ML-r2SCAN+rVV10 predicts that melt-quenched amorphous 50Ta$_{2}$O$_{5}$–23.2Al$_{2}$O$_{3}$–21.4BaO–5.4Y$_{2}$O$_{3}$ (mol%) (remark: a learned potential made the glass) has a density of 6.50 g/cm³.

ML-r²SCAN predicts that amorphous iron-zirconium (76 at.% Fe and 24 at.% Zr) (remark: a learned potential made the glass) has a density of 7.39 g/cm³.

ML-r2SCAN+rVV10 gives amorphous B52Zn33Hf15 oxide (remark: a learned potential made the glass) a density of 4.69 g/cm³.

ML-r2SCAN+rVV10 gives amorphous magnesium-germanium-sulfur (10 at.% Mg, 39 at.% Ge and 51 at.% S) (remark: a learned potential made the glass) a density of 3.40 g/cm³.